formula & space group & system & theory & depth of the deepest CTL from the closest band edge [eV] \\
\hline
trigonal Y2CICl & P321 & interstitial S (S_i) & ML-r2SCAN+rVV10, against HSE06's band edges & 0.451 \\
La3Cu3Bi4 & I-43d & interstitial H & ML-r2SCAN+rVV10, against HSE06's band edges & 0.138 \\